Machine-learning estimates, not calculations

formula & symmetry & system & functional & migration barrier [eV] \\
\hline
gallium monophosphide (GaP) & F$\bar{4}$3m & cobalt hopping between interstitial positions, zinc-blende, q=0 & ML-estimated HSE06 hybrid DFT & 0.43 \\
aluminium nitride (AlN) & P6$_{3}$mc & antimony hopping between interstitial positions, wurtzite, q=+1 & ML-estimated r2SCAN meta-GGA & 1.49 \\
hafnium dioxide (HfO$_{2}$) & Pca2$_{1}$ & cobalt hopping between interstitial positions, polar orthorhombic, q=+2 & surrogate r2SCAN meta-GGA & 2.74 \\
beryllium monoxide (BeO) & P6$_{3}$mc & antimony hopping between interstitial positions, wurtzite, q=+5 & estimated r2SCAN meta-GGA & 3.9 \\
Y3Al5O12 & Ia-3d & vanadium migration by the interstitial mechanism, garnet, charge +1 & estimated r2SCAN meta-GGA & 0.97 \\
metallic silver (Ag) & Fm$\bar{3}$m & $\mathrm{V_{Ag}}$-mediated $\mathrm{Pd_{Ag}}$ diffusion, fcc & ML-estimated r2SCAN meta-GGA & 0.73 \\
nickel monosilicide (NiSi) & Pnma & $\mathrm{V_{Si}}$-mediated $\mathrm{Cu_{Si}}$ diffusion, orthorhombic & ML-estimated r2SCAN meta-GGA & 1.66 \\
ZnTe & F-43m & Ti migration by the vacancy mechanism, zinc-blende, on Zn's site, paired with a vacancy of Zn, charge 0 & estimated r2SCAN meta-GGA & 1.41 \\
elemental silicon (Si) & Fd$\bar{3}$m & nickel hopping between interstitial positions, diamond-cubic, q=+1 & ML-estimated HSE06 hybrid DFT & 0.23 \\
carborundum (SiC) & P6$_{3}$mc & zirconium hopping between interstitial positions, 4H, q=+1 & surrogate HSE06 hybrid DFT & 2.31 \\
silicon(IV) oxide (SiO$_{2}$) & P3$_{2}$21 & selenium hopping between interstitial positions, α-quartz, q=0 & surrogate HSE06 hybrid DFT & 0.75 \\
germanium (Ge) & Fd$\bar{3}$m & $\mathrm{V_{Ge}}$-mediated $\mathrm{Ni_{Ge}}$ diffusion, diamond-cubic, q=0 & ML-r2SCAN meta-GGA & 0.92 \\
yttrium(III) oxide (Y$_{2}$O$_{3}$) & Ia$\bar{3}$ & nitrogen hopping between interstitial positions, bixbyite, q=-1 & ML-r2SCAN meta-GGA & 1.48 \\
gallium monoarsenide (GaAs) & F$\bar{4}$3m & oxygen hopping between interstitial positions, zinc-blende, q=0 & surrogate HSE06 hybrid DFT & 2.09 \\
InGaAs$_{2}$ & P$\bar{4}$m2 & tungsten hopping between interstitial positions, ordered zinc-blende, q=+4 & ML-estimated HSE06 hybrid DFT & 1.53 \\
boron monoarsenide (BAs) & F$\bar{4}$3m & niobium hopping between interstitial positions, zinc-blende, q=+2 & surrogate r2SCAN meta-GGA & 2.95 \\
titanium(IV) oxide (TiO$_{2}$) & I4$_{1}$/amd & copper hopping between interstitial positions, anatase, q=+3 & estimated r2SCAN meta-GGA & 1.15 \\
La2O3 & P-3m1 & Cu migration by the interstitial mechanism, hexagonal, charge -1 & ML-predicted r2SCAN meta-GGA & 0.79 \\
zinc monoselenide (ZnSe) & F$\bar{4}$3m & molybdenum hopping between interstitial positions, zinc-blende, q=+4 & surrogate HSE06 hybrid DFT & 1.5 \\
aluminium oxide (Al$_{2}$O$_{3}$) & C2/m & germanium hopping between interstitial positions, θ-phase, q=+2 & surrogate r2SCAN meta-GGA & 0.86 \\
GeO2 & P42/mnm & In migration by the vacancy mechanism, rutile, on Ge's site, paired with a vacancy of Ge, charge -5 & ML-predicted r2SCAN meta-GGA & 2.55 \\
strontium titanium oxide (SrTiO$_{3}$) & I4/mcm & $\mathrm{V_{O}}$-mediated $\mathrm{F_{O}}$ diffusion, tetragonal, q=+1 & ML-predicted r2SCAN meta-GGA & 1.75 \\
gallia (Ga$_{2}$O$_{3}$) & C2/m & tantalum hopping between interstitial positions, β-phase, q=+2 & ML-predicted r2SCAN meta-GGA & 1.22 \\
C & Fd-3m & Mg migration by the interstitial mechanism, diamond-cubic, charge 0 & ML-predicted r2SCAN meta-GGA & 2.36 \\
Cu2O & Pn-3m & Mo migration by the interstitial mechanism, cuprite, charge +1 & ML-predicted r2SCAN meta-GGA & 0.98 \\
magnesium monoxide (MgO) & Fm$\bar{3}$m & carbon hopping between interstitial positions, rock-salt, q=+2 & ML-HSE06 hybrid DFT & 2.28 \\
indium gallium zinc oxide (InGaZnO$_{4}$) & P2/m & vanadium hopping between interstitial positions, ordered crystalline, q=+5 & estimated HSE06 hybrid DFT & 1.53 \\
ZrO2 & P42/nmc & Se migration by the interstitial mechanism, tetragonal, charge +6 & ML-estimated r2SCAN meta-GGA & 2.92 \\
yttrium(III) fluoride (YF$_{3}$) & Pnma & $\mathrm{V_{F}}$-mediated $\mathrm{Te_{F}}$ diffusion, orthorhombic, q=0 & surrogate r2SCAN meta-GGA & 1.81 \\
zinc monoxide (ZnO) & P6$_{3}$mc & titanium hopping between interstitial positions, wurtzite, q=+1 & ML-HSE06 hybrid DFT & 1.12 \\
cadmium(II) telluride (CdTe) & F$\bar{4}$3m & manganese hopping between interstitial positions, zinc-blende, q=0 & ML-estimated HSE06 hybrid DFT & 0.49 \\
indium sesquioxide (In$_{2}$O$_{3}$) & Ia$\bar{3}$ & germanium hopping between interstitial positions, bixbyite, q=+2 & estimated r2SCAN meta-GGA & 1.23 \\